Output of a DFT surrogate:

compound & symmetry & system & method & remark & result \\
\hline
trigonal GaLiK2F6 & P-3m1 & - & ML-r2SCAN meta-GGA & - & high-frequency relative permittivity 2.00 \\
fcc Cu & - & Mn at infinite dilution & ML-r2SCAN meta-GGA & - & dissolution energy from the elemental solute 0.16 eV \\
YZn(111) [Pm-3m] on BaH2(100) [Pnma] & - & - & ML-r2SCAN+rVV10 with HSE06 band edges & this method failed a lab check & Schottky barrier height for electrons 1.09 eV \\
amorphous SiO2/HfO2 with a mixed-oxide dipole layer (50% Sr, 50% Ti) & - & - & ML-r2SCAN meta-GGA & a learned potential made the glass; this method failed a lab check; the HfO2 is largely crystalline & Vth shift -0.628 V \\
TiTe2–single-layer WSSe (S side down) interface & - & - & ML-r2SCAN+rVV10 with HSE06 band edges & this method failed a lab check & Schottky barrier height for electrons 0.96 eV \\
rhombohedral CuAuPd2In4 & R-3m & (0001)-oriented surface & ML-r2SCAN meta-GGA & - & E_surf 0.75 J/m² \\
interface between RhO2 and InGaP2(110) & - & - & ML-r2SCAN with HSE06 band edges & this method failed a lab check & Schottky barrier height for electrons 1.05 eV \\
Cu2HgSiTe4(110) [I-42m] covered by LaCd(100) [Pm-3m] & - & - & ML-r2SCAN+rVV10 & this method failed a lab check & work of separation 2.50 J/m² \\
tetragonal AlCd2CuTe4 & I-42m & - & ML-r2SCAN+rVV10 & - & bulk modulus K 49.0 GPa \\
BaHf0.75Ti0.25O3/Ca0.5Pb0.5HfO3 on LaSc0.25In0.75O3(001) & - & - & an ML model of a dielectric-dependent hybrid with spin–orbit coupling & this method failed a lab check & valence band offset Ev(BaHf0.75Ti0.25O3) − Ev(Ca0.5Pb0.5HfO3) -1.11 eV \\
Nb2CN & R-3m & (10-14) surface & ML-r2SCAN meta-GGA & - & E_surf 1.48 J/m² \\
RbY(SeO3)2 & Pnma & (301) surface & ML-r2SCAN meta-GGA & - & E_surf 0.40 J/m² \\
monoclinic Bi2Ag5Sc3Te10 & C2/m & - & ML-r2SCAN+rVV10 & - & enthalpy of formation -0.59 eV per atom \\
crystalline Ta3La/a-Al2O3 gate stack & - & - & ML-r2SCAN meta-GGA & a learned potential made the glass & work of adhesion Wad for rigid separation 3.20 J/m² \\
hexagonal ordered BaGe2.5Si1.5O9 & P-6 & - & ML-r2SCAN and HSE06 & - & static dielectric constant κ 8.3 \\
Rh in Cu at 800 K & - & - & ML-r2SCAN meta-GGA & - & free energy of grain boundary segregation -0.13 eV \\